# Neural-network predictions (not simulated directly)

MnAl14ZnCuMo2 (F-43m) by ML-r2SCAN -> interband contribution to ε2 at 2 eV 29.2
SeS (P2₁2₁2₁, no. 19) by ML-r²SCAN+rVV10 -> hole DOS effective mass 2.32 m_e